{"compound": "hexagonal MoC(10-10)/tetragonal YPO4(110)", "method": "ML-r2SCAN+rVV10", "remark": "this method failed a lab check", "interfacial work of separation [J m-2]": 0.67}
{"compound": "hexagonal WSe2(0001)/Ta3As5(001) (Cmcm)", "method": "ML-r2SCAN+rVV10", "remark": "this method failed a lab check", "interfacial work of separation [J m-2]": 0.55}
{"compound": "tetragonal KAlF4(001)/triclinic CaGe2O5(10-1)", "method": "ML-r2SCAN+rVV10", "remark": "this method failed a lab check", "interfacial work of separation [J m-2]": 0.43}
{"compound": "CsCl-type LiTl(100)/cubic SiGe(110)", "method": "ML-r2SCAN+rVV10", "remark": "this method failed a lab check", "interfacial work of separation [J m-2]": 1.65}
{"compound": "c-BN(110)/tetragonal InGaAs2(100) [zincblende (110)]", "method": "ML-r2SCAN+rVV10", "remark": "this method failed a lab check", "interfacial work of separation [J m-2]": 0.31}
{"compound": "tetragonal Cu2ZnSnSe4(100)/cubic BeS(110)", "method": "ML-r2SCAN+rVV10", "remark": "this method failed a lab check", "interfacial work of separation [J m-2]": 0.23}
{"compound": "tetragonal Y2BiO2(103)/orthorhombic GeAsSe(001), coincidence cell 2", "method": "ML-r2SCAN+rVV10", "remark": "this method failed a lab check", "interfacial work of separation [J m-2]": 0.51}
{"compound": "I-42m Cu2CdGeSe4(001) on Fm-3m BaF2(111)", "method": "ML-r2SCAN+rVV10", "remark": "this method failed a lab check", "interfacial work of separation [J m-2]": 0.40}
{"compound": "hexagonal MoN(10-10)/wurtz-stannite Cu2MgSiS4(110)", "method": "ML-r2SCAN+rVV10", "remark": "this method failed a lab check", "interfacial work of separation [J m-2]": 1.17}
{"compound": "cubic LaS(100)/monoclinic Y2SiO5(10-1)", "method": "ML-r2SCAN+rVV10", "remark": "this method failed a lab check", "interfacial work of separation [J m-2]": 0.92}
{"compound": "Fm-3m Ag(100) on Ibam SiSe2(010)", "method": "ML-r2SCAN+rVV10", "remark": "this method failed a lab check", "interfacial work of separation [J m-2]": 0.45}
{"compound": "Pm-3m HoMg(100) on I-42m Zr3GeO8(001)", "method": "ML-r2SCAN+rVV10", "remark": "this method failed a lab check", "interfacial work of separation [J m-2]": 3.32}
{"compound": "β-WP2(010)/trigonal HfS2(0001)", "method": "ML-r2SCAN+rVV10", "remark": "this method failed a lab check", "interfacial work of separation [J m-2]": 0.26}
{"compound": "scheelite-type CaZnF4(001)/monoclinic La2Si2O7(011)", "method": "ML-r2SCAN+rVV10", "remark": "this method failed a lab check", "interfacial work of separation [J m-2]": 0.92}
{"compound": "cubic InP(110)/cubic SrTiO3(100)", "method": "ML-r2SCAN+rVV10", "remark": "this method failed a lab check", "interfacial work of separation [J m-2]": 0.62}
{"compound": "cubic GeTe(111)/A15 Nb3Au(110)", "method": "ML-r2SCAN+rVV10", "remark": "this method failed a lab check", "interfacial work of separation [J m-2]": 3.28}
{"compound": "cubic MgAu(100)/cubic NbC(100)", "method": "ML-r2SCAN+rVV10", "remark": "this method failed a lab check", "interfacial work of separation [J m-2]": 1.74}
{"compound": "bcc K(110)/rock-salt LuN(100)", "method": "ML-r2SCAN+rVV10", "remark": "this method failed a lab check", "interfacial work of separation [J m-2]": 0.37}
{"compound": "tetragonal CuAu(110)/cubic Gd2O3(110)", "method": "ML-r2SCAN+rVV10", "remark": "this method failed a lab check", "interfacial work of separation [J m-2]": 1.26}
{"compound": "fcc Au(111)/monoclinic ScTaO4(110)", "method": "ML-r2SCAN+rVV10", "remark": "this method failed a lab check", "interfacial work of separation [J m-2]": 0.64}
{"compound": "Fm-3m SrCl2(111) on Fm-3m PbTe(110), fit 2", "method": "ML-r2SCAN+rVV10", "remark": "this method failed a lab check", "interfacial work of separation [J m-2]": 0.24}
{"compound": "cubic NaCl(100)/orthorhombic BaSiN2(010)", "method": "ML-r2SCAN+rVV10", "remark": "this method failed a lab check", "interfacial work of separation [J m-2]": 0.31}
{"compound": "δ-Ni2Si(001)/tetragonal AgAlSe2(110)", "method": "ML-r2SCAN+rVV10", "remark": "this method failed a lab check", "interfacial work of separation [J m-2]": 1.54}
{"compound": "cubic AlAs(111)A/hexagonal WC(10-11), coincidence cell 2", "method": "ML-r2SCAN+rVV10", "remark": "this method failed a lab check", "interfacial work of separation [J m-2]": 2.97}
{"compound": "cubic InP(110)/cubic InP(100)", "method": "ML-r2SCAN+rVV10", "remark": "this method failed a lab check", "interfacial work of separation [J m-2]": 1.38}
{"compound": "orthorhombic Ca3SiO(110)/monoclinic CuNbO3(021)", "method": "ML-r2SCAN+rVV10", "remark": "this method failed a lab check", "interfacial work of separation [J m-2]": 2.17}
{"compound": "rhombohedral SmSI(0001)/orthorhombic AlGaN2(010) [wurtzite (10-10)]", "method": "ML-r2SCAN+rVV10", "remark": "this method failed a lab check", "interfacial work of separation [J m-2]": 0.30}
{"compound": "rock-salt PaAs(100)/2H-AgAlO2(10-10), coincidence cell 2", "method": "ML-r2SCAN+rVV10", "remark": "this method failed a lab check", "interfacial work of separation [J m-2]": 1.59}
{"compound": "P63/mmc Sc2O2S(0001) on P63mc MgTe(10-10)", "method": "ML-r2SCAN+rVV10", "remark": "this method failed a lab check", "interfacial work of separation [J m-2]": 0.46}
{"compound": "trigonal Ti6O(10-10)/cubic ZnS(100)", "method": "ML-r2SCAN+rVV10", "remark": "this method failed a lab check", "interfacial work of separation [J m-2]": 3.01}
{"compound": "bcc W(111)/cubic SnTe(110)", "method": "ML-r2SCAN+rVV10", "remark": "this method failed a lab check", "interfacial work of separation [J m-2]": 2.62}
{"compound": "orthorhombic Ca2SiO4(100)/hexagonal WSe2(0001)", "method": "ML-r2SCAN+rVV10", "remark": "this method failed a lab check", "interfacial work of separation [J m-2]": 0.36}